| compound | symmetry | system | theory | remark | (-/0) acceptor level above the valence band [eV] |
|---|---|---|---|---|---|
| orthorhombic CdCu$_{2}$GeSe$_{2}$S$_{2}$ | Fmm2, No. 42 | Sb on the Se site (SbSe) | ML-DD-RSH-CAM | further charges may be stable | 1.18 |
| hexagonal BaGeSi$_{3}$O$_{9}$ | P$\bar{6}$c2, No. 188 | Zr on the Ba site (ZrBa) | ML-DD-RSH-CAM | further charges may be stable | 7.21 |
| Ba3Nb6Si4O26 | P-62m | Fe on Nb's site | ML-r2SCAN with HSE06 band edges | further charges may be stable | 1.66 |
| cubic RhZrSb | F$\bar{4}$3m, No. 216 | O on the Sb site (OSb) | ML-r2SCAN with HSE06 band edges | further charges may be stable | 0.58 |
| tetragonal Zr$_{4}$Nd$_{4}$Li$_{5}$O$_{16}$F | I$\bar{4}$, No. 82 | F vacancy (VF) | ML-HSE06 | further charges may be stable; 4f levels left out | 5.09 |
| cubic RhSbSe | P2$_{1}$3, No. 198 | N on the Se site (NSe) | ML-HSE06 | further charges may be stable | 0.60 |
| orthorhombic AlSiP$_{3}$ | Pnma, No. 62 | Se on the P site (SeP) | ML-HSE06 | further charges may be stable | 1.03 |
| orthorhombic SiO$_{2}$ | C222$_{1}$, No. 20 | interstitial H (H$_\text{i}$) | ML-r2SCAN with HSE06 band edges | further charges may be stable | 5.12 |
| orthorhombic AlInN$_{2}$ | Pmc2$_{1}$, No. 26 | Mg on the In site (MgIn) | ML-DD-RSH-CAM | further charges may be stable | 0.70 |
| RbNdMo2O8 | Pbcn | interstitial H | ML-r2SCAN with HSE06 band edges | further charges may be stable; 4f levels left out | 4.73 |
| monoclinic NbScO$_{4}$ | P2/c, No. 13 | F on the O site (FO) | ML-r2SCAN with HSE06 band edges | further charges may be stable | 4.49 |
| orthorhombic GeTeS | Pccm, No. 49 | Al on the Ge site (AlGe) | ML-r2SCAN+rVV10 with HSE06 band edges | further charges may be stable | 0.26 |
| tetragonal Ga$_{2}$LiAsSe$_{2}$ | I$\bar{4}$m2, No. 119 | I on the Se site (ISe) | ML-r2SCAN+rVV10 with HSE06 band edges | further charges may be stable | 1.98 |
| orthorhombic SnZn$_{2}$SiN$_{4}$ | Pmn2$_{1}$, No. 31 | Ni on the Zn site (NiZn) | ML-DD-RSH-CAM | further charges may be stable | 3.13 |
| trigonal Zn$_{2}$SrBaO$_{2}$Se$_{2}$ | P3m1, No. 156 | K on the Ba site (KBa) | ML-r2SCAN with HSE06 band edges | further charges may be stable | 0.43 |
| monoclinic In$_{2}$CaMg$_{2}$As$_{4}$ | C2/m, No. 12 | In vacancy (VIn) | ML-HSE06 | further charges may be stable | 0.07 |
| CaGaO(BO3) | Ccc2 | Zn on Ga's site | ML-HSE06 | further charges may be stable | 1.39 |
| Be2TaN3 | C2/m | W on Ta's site | ML-DD-RSH-CAM | further charges may be stable | 2.36 |
| monoclinic C$_{6}$H$_{4}$CuN$_{6}$O$_{2}$ | P2$_{1}$/m, No. 11 | Cu vacancy (VCu) | ML-r2SCAN+rVV10 with HSE06 band edges | further charges may be stable | 2.08 |
| tetragonal TiBe$_{2}$O$_{4}$ | P4$_{3}$22, No. 95 | F on the O site (FO) | ML-HSE06 | further charges may be stable | 4.62 |
| orthorhombic In$_{2}$Sr$_{3}$As$_{4}$ | Pnnm, No. 58 | As self-interstitial (As$_\text{i}$) | ML-HSE06 | further charges may be stable | 0.51 |
| trigonal MgPb$_{2}$Cs$_{3}$F$_{9}$ | P$\bar{3}$m1, No. 164 | Mg on the F site (MgF) | ML-r2SCAN with HSE06 band edges | further charges may be stable | 3.81 |
| orthorhombic CuSbSe$_{2}$ | Pnma, No. 62 | Cu vacancy (VCu) | ML-r2SCAN+rVV10 with HSE06 band edges | further charges may be stable | 0.00 |
| Sb2S6O21 | P-1 | Ge on Sb's site | ML-r2SCAN+rVV10 with HSE06 band edges | further charges may be stable | 2.25 |